Machine-learning estimates, not calculations

surrogate r2SCAN+rVV10 predicts that orthorhombic FeP2(010) on a tetragonal SrHCl(001) substrate has a work of separation of 0.22 J/m². surrogate r2SCAN+rVV10 gives fcc Co(111) on a cubic TaIr3(110) substrate a work of separation of 4.36 J/m². surrogate r2SCAN+rVV10 gives Ir(001) on Y-ended YB2(0001) (remark: this method has passed no lab check, and failed one on pairs that react) a work of separation of 5.28 J/m². surrogate r2SCAN+rVV10 predicts that cubic Fe(100) on a tetragonal Nb3B2(100) substrate has a work of separation of 4.86 J/m². surrogate r2SCAN+rVV10 predicts that Li(110) on TiC(110) (remark: this method has passed no lab check, and failed one on pairs that react) has a work of separation of 2.57 J/m². surrogate r2SCAN+rVV10 gives hexagonal ZnO(10-10) on a cubic BP(100) substrate a work of separation of 2.02 J/m². surrogate r2SCAN+rVV10 predicts that Cmcm VB(010) on Pnma CaTiO3(100) (remark: this method failed a lab check: work of separation) has a work of separation of 2.78 J/m². surrogate r2SCAN+rVV10 gives Ir(111) on Mo-ended Mo3Si(110) (A15 structure) (remark: this method has passed no lab check, and failed one on pairs that react) a work of separation of 5.2 J/m².